Approximate values from a learned model for materials that may not exist (not calculations):

Calculations on a-(SiO2)0.63(B2O3)0.205(K2O)0.164 with ML-r2SCAN+rVV10 (remark: a learned potential made the glass) yield a formation energy of -2.73 eV/atom.
Calculations on a-(Bi2O3)0.493(ZrO2)0.343(BaO)0.164 with ML-r2SCAN+rVV10 (remark: a learned potential made the glass) yield a formation energy of -2.08 eV/atom.